Properties predicted by machine learning for possibly hypothetical materials.

Calculations on cubic palladium vanadium sulfide PdVS [No. 198] with ML-r2SCAN meta-GGA yield a Debye temperature from the mean lattice vibrational frequency of 400 K.
With ML-r2SCAN meta-GGA, we obtain for orthorhombic Ba₂Ga₃Ni₃Sr₃Zn₅ [No. 36] a Debye temperature from the mean lattice vibrational frequency of 229 K.
Calculations on rhombohedral Al₆GaO₁₈ScSr₆ [No. 148] with ML-r2SCAN meta-GGA yield a Debye temperature from the mean lattice vibrational frequency of 733 K.
Calculations on Ba6YAl(BO3)6 [R-3] with ML-r2SCAN meta-GGA yield a Debye temperature from the mean lattice vibrational frequency of 891 K.
Calculations on monoclinic O₂₅S₃Se₂Te₃W₂ [No. 7] with ML-r2SCAN meta-GGA yield a Debye temperature from the mean lattice vibrational frequency of 838 K.
With ML-r2SCAN meta-GGA, we obtain for PaFe2Al [Fm-3m] a Debye temperature from the mean lattice vibrational frequency of 309 K.
Calculations on triclinic strontium tin vanadium oxide Sr₁₆SnV₇O₃₂ [No. 2] with ML-r2SCAN+U+rVV10 yield a Debye temperature from the mean lattice vibrational frequency of 579 K.
With ML-r2SCAN meta-GGA, we obtain for orthorhombic AsBeKO₄ [No. 33] a Debye temperature from the mean lattice vibrational frequency of 832 K.
With ML-r2SCAN+rVV10, we obtain for orthorhombic bismuth indium selenide Bi₃InSe₆ [No. 36] a Debye temperature from the mean lattice vibrational frequency of 203 K.
With ML-r2SCAN meta-GGA, we obtain for Rb2HgPb [Cmcm] a Debye temperature from the mean lattice vibrational frequency of 125 K.
With ML-r2SCAN meta-GGA, we obtain for tetragonal lanthanum vanadium oxide LaVO₄ [No. 88] a Debye temperature from the mean lattice vibrational frequency of 703 K.
With ML-r2SCAN+rVV10, we obtain for tetragonal AgIn₇Se₉SiTe₄ [No. 82] a Debye temperature from the mean lattice vibrational frequency of 256 K.
With ML-r2SCAN+rVV10, we obtain for triclinic CsK₆Na₂Se₆Tl₃ [No. 2] a Debye temperature from the mean lattice vibrational frequency of 184 K.
Calculations on orthorhombic ordered Te₀.₅Se₁.₅Ge [No. 72] with ML-r2SCAN+rVV10 yield a Debye temperature from the mean lattice vibrational frequency of 273 K.
With ML-r2SCAN+rVV10, we obtain for rhombohedral GeIn₄La₄Se₇ [No. 166] a Debye temperature from the mean lattice vibrational frequency of 190 K.
With ML-r2SCAN+U, we obtain for Nb3O2F5 [Immm] a Debye temperature from the mean lattice vibrational frequency of 611 K.
Calculations on orthorhombic Mg₂O₄Si [No. 61] with ML-r2SCAN meta-GGA yield a Debye temperature from the mean lattice vibrational frequency of 898 K.
With ML-r2SCAN meta-GGA, we obtain for cubic La-Rh compound LaRh₃ [No. 221] a Debye temperature from the mean lattice vibrational frequency of 228 K.
Calculations on monoclinic gold niobium fluoride Au₂NbF₈ [No. 12] with ML-r2SCAN+rVV10 yield a Debye temperature from the mean lattice vibrational frequency of 493 K.
With ML-r2SCAN+rVV10, we obtain for tetragonal SiTe₂ [No. 122] a Debye temperature from the mean lattice vibrational frequency of 323 K.
Calculations on monoclinic calcium cadmium telluride Ca₅CdTe₆ [No. 12] with ML-r2SCAN+rVV10 yield a Debye temperature from the mean lattice vibrational frequency of 223 K.
Calculations on orthorhombic calcium niobium nitride Ca₅NbN₅ [No. 57] with ML-r2SCAN meta-GGA yield a Debye temperature from the mean lattice vibrational frequency of 604 K.
With ML-r2SCAN meta-GGA, we obtain for orthorhombic FPSrZn [No. 65] a Debye temperature from the mean lattice vibrational frequency of 367 K.
With ML-r2SCAN meta-GGA, we obtain for LuCuTeS [P3m1] a Debye temperature from the mean lattice vibrational frequency of 280 K.